Estimated by a model fitted to DFT

Formula  Functional  Ideal work of separation (W$_{sep}$) [J/m2]
CaMg$_2$N$_2$ (10$\bar{1}$1) grown on MgGeAs$_2$ (110)  ML-r2SCAN+rVV10  0.72
Gd$_2$Sn$_2$O$_7$ (110) grown on NaAlF$_4$ (010)  ML-r2SCAN+rVV10  0.79
TiO$_2$ (110) (P4$_2$/mnm) grown on hexagonal Si$_3$N$_4$ (11$\bar{2}$0)  ML-r2SCAN+rVV10  2.2
Pb (100) grown on Zr$_3$AlN (021)  ML-r2SCAN+rVV10  2.17